We used a machine-learned model to estimate what the named method would give for every value below; these are not calculations or measurements. Some random noise has been added.

With the ML-estimated r2SCAN functional, the interfacial segregation energy (energy at the preferred interface site, taking the semiconductor interior as zero) for one Pt atom in an interstitial position at the interface between Re (hcp) and Si (001) (remark: an idealized interface) works out to -3.18 eV.
Modelling Al on the Si sublattice at the interface of Si (001) with an overlayer of Os (remark: an idealized interface) with ML-estimated r2SCAN, one finds that the segregation energy per atom (most stable interface position minus a position inside the semiconductor) is about -1.8 eV.
According to ML-estimated r2SCAN, the interface segregation energy (referenced to the dopant inside the semiconductor, negative if the best interface site attracts it) for S at an interstitial site at the junction of V2H and Si (001) (remark: an idealized interface) equals about -3.3 eV.
With exchange and correlation described by ML-estimated r2SCAN, the best-site segregation energy for the Bi-on-Si substitution sitting between the Lu5Si3 film and the Si (001) surface (remark: an idealized interface) is about -1.76 eV.
Note that the ML-estimated r2SCAN segregation energy per dopant atom for one Au atom in an interstitial position at the interface of amorphous Y0.8Sr0.2O1.4 on Si (001) (remark: an idealized interface; a learned potential made the glass) is -1.69 eV.
The table lists the ML-estimated r2SCAN solute segregation energy (energy with the dopant at its preferred interface site less that with it in the semiconductor) for an extra H atom between lattice sites at the interface of Si (110) with an overlayer of TiIr (relaxed from COD 1523519) (remark: an idealized interface) as -1.4 eV.
Turning to the Be-on-Si substitution at the junction of LaGe and Si (110) (remark: an idealized interface), the ML-estimated r2SCAN segregation energy amounts to -2.2 eV.
At the ML-estimated r2SCAN level, the interface segregation energy for an interface between YSi and Ge (001) containing the Co_i defect (remark: an idealized interface) is about -1.7 eV.
